Estimated by a model fitted to DFT

* Y5Si3(10-10) (P63/mcm)/NbO(100) (Pm-3m) stack: ML-predicted r²SCAN+rVV10 work of separation 2.97 J/m²
* LiRhO2(10-14) (R-3m)/Ba2In2O5(100) (Ima2) stack: ML-predicted r²SCAN+rVV10 work of separation 1.8 J/m²
* Sm(0001) (P63/mmc)/SrCuAs(0001) (P63/mmc) stack: ML-predicted r²SCAN+rVV10 (remark: this method failed a lab check: work of separation) work of separation 0.98 J/m²
* LaRh(010) (Cmcm)/KTaO3(100) (Pm-3m) stack: ML-predicted r²SCAN+rVV10 (remark: this method failed a lab check: work of separation) work of separation 0.87 J/m²
* CuAu3(111) (Pm-3m)/MoN(11-20) (P63mc) stack: ML-predicted r²SCAN+rVV10 work of separation 2.61 J/m²
* Po(100) (Pm-3m)/HfSiO4(110) (I41/amd) stack: ML-predicted r²SCAN+rVV10 (remark: this method failed a lab check: work of separation) work of separation 0.39 J/m²
* Re(0001) (P63/mmc)/Zn2PN3(100) (Cmc21) stack: ML-predicted r²SCAN+rVV10 (remark: this method failed a lab check: work of separation) work of separation 2.44 J/m²
* Pm-3m AuZn(100) on P3221 SiO2(10-11): ML-predicted r²SCAN+rVV10 (remark: this method failed a lab check: work of separation) work of separation 2.03 J/m²
* ScTe(10-10) (P63/mmc)/CdS(10-10) (P63mc) stack: ML-predicted r²SCAN+rVV10 (remark: this method failed a lab check: work of separation) work of separation 0.62 J/m²
* F-43m NiMnSb(100) on I41/amd YSi2(001): ML-predicted r²SCAN+rVV10 work of separation 3.74 J/m²
* P63/mmc TaS2(0001) on R-3m RbLuO2(10-14): ML-predicted r²SCAN+rVV10 (remark: this method failed a lab check: work of separation) work of separation 0.68 J/m²
* CuI(110) (F-43m)/Sr3GeO(100) (Pnma) stack: ML-predicted r²SCAN+rVV10 work of separation 0.63 J/m²
* FeAl6(001) (Cmcm)/Cu2HgSiTe4(103) (I-42m) stack: ML-predicted r²SCAN+rVV10 (remark: this method failed a lab check: work of separation) work of separation 1.54 J/m²
* V5Si3(110) (I4/mcm)/Nd(0001) (P63/mmc) stack: ML-predicted r²SCAN+rVV10 work of separation 3.11 J/m²
* I4/mcm Mo5Ge3(100) on Pbca HfO2(001): ML-predicted r²SCAN+rVV10 (remark: this method failed a lab check: work of separation) work of separation 1.59 J/m²
* Pm-3m LaZn(110) on I4/mmm Tb2O2Te(103): ML-predicted r²SCAN+rVV10 (remark: this method failed a lab check: work of separation) work of separation 1.43 J/m²
* NbPd3(001) (I4/mmm)/Cu3Au(111) (Pm-3m) stack: ML-predicted r²SCAN+rVV10 work of separation 3.68 J/m²
* Cmcm Zr3AlN(001) on P-3m1 MgI2(01-11): ML-predicted r²SCAN+rVV10 (remark: this method failed a lab check: work of separation) work of separation 0.94 J/m²
* Pm-3m AuZn(110) on P-3m1 TiTe2(0001): ML-predicted r²SCAN+rVV10 work of separation 0.74 J/m²
* Pnnm CuSe2(101) on I4/mmm TaNi2(001): ML-predicted r²SCAN+rVV10 work of separation 3.23 J/m²
* Sr(111) on top of ZrO2(001) (baddeleyite structure): ML-predicted r²SCAN+rVV10 (remark: this method failed a lab check: a work of adhesion's change between two substrates) work of separation 1.41 J/m²
* NiO(100) (Fm-3m)/SrCuAs(10-10) (P63/mmc) stack: ML-predicted r²SCAN+rVV10 work of separation 1.05 J/m²
* CoSi2(111) (Fm-3m)/NiSb(0001) (P63/mmc) stack: ML-predicted r²SCAN+rVV10 work of separation 4.08 J/m²
* Cd(10-11) (P63/mmc)/LuMg(100) (Pm-3m) stack: ML-predicted r²SCAN+rVV10 work of separation 2.45 J/m²